Estimated by a model fitted to DFT

We ran ML-HSE06 on the Na-Li pair (Na_Zn–Li_i) in zinc telluride and found that its binding energy (positive if they attract) (between neutral defects) is 2.76 eV.

When Al on B's site next to a vacancy of As in cubic BAs in F-43m is calculated with ML-HSE06, the binding energy (positive if they attract) (Al_B(0) + v_As(0) → Al_B–v_As(0)) is 1.54 eV.

We ran ML-estimated HSE06 on the Ti-H pair (Ti_Ga–H_i) in gallium nitride and found that its binding energy (positive if they attract) (Fermi level at mid-gap) is -0.26 eV.

When Ni_i migration in bixbyite indium oxide (charge state 0) is calculated with estimated r2SCAN, the migration barrier is 1.03 eV.

When the Ga-In pair (Ga_Ca–In_Ca) in fluorite calcium fluoride is calculated with ML-HSE06, the binding energy (positive if they attract) (Ga_Ca(-1) + In_Ca(-1) → Ga_Ca–In_Ca(-2)) is 0.26 eV.

When the C-Mn pair (C_i–Mn_i) in h-boron nitride is calculated with ML-predicted HSE06 (remark: shallow levels aren't counted), the transition level above valence band (0/-1) is 3.97 eV.

When Ba on Hf's site next to Li on Hf's site in monoclinic HfO2 in P21/c is calculated with ML-estimated HSE06 (remark: shallow levels aren't counted), the transition level above valence band (0/-1) is 0.98 eV.

We ran ML-HSE06 on the Zr-Cu pair (Zr_Ga–Cu_i) in monoclinic gallium oxide and found that its binding energy (positive if they attract) (Zr_Ga(+1) + Cu_i(+2) → Zr_Ga–Cu_i(+3)) is -0.74 eV.

When the C-S pair (C_O–S_O) in θ-alumina is calculated with ML-predicted HSE06, the binding energy (positive if they attract) (Fermi level at the conduction band's bottom) is 0.63 eV.

When the Nb-Re pair (Nb_Zr–Re_Zr) in baddeleyite (zirconia) is calculated with surrogate HSE06 (remark: shallow levels aren't counted), the transition level above valence band (0/-1) is 4.42 eV.

When diffusion of Ti-site Y via Ti vacancies in anatase titanium dioxide (charge state -5) is calculated with ML-HSE06, the migration barrier is 2.47 eV.

When the Se-H pair (Se_Si–H_i) in silicon is calculated with ML-predicted HSE06, the binding energy (positive if they attract) (between neutral defects) is 1.68 eV.

We ran ML-HSE06 on the C-Te pair (C_O–Te_O) in quartz (silica) in P3_221, no. 154 and found that its binding energy (positive if they attract) (C_O(+2) + Te_O(0) → C_O–Te_O(+2)) is 2.8 eV.

We ran ML-estimated HSE06 on the B-P pair (B_Mg–P_Mg) in magnesium oxide (remark: shallow levels aren't counted) and found that its transition level above valence band (0/-1) is 5.3 eV.

When the F-O pair (F_i–O_i) in gallium arsenide is calculated with ML-estimated HSE06 (remark: shallow levels aren't counted), the transition level above valence band (+1/-1) is 0.24 eV.

When the N-Zr pair (N_O–Zr_Si) in hafnon (hafnium silicate) is calculated with estimated HSE06, the binding energy (positive if they attract) (N_O(-1) + Zr_Si(0) → N_O–Zr_Si(-1)) is -0.12 eV.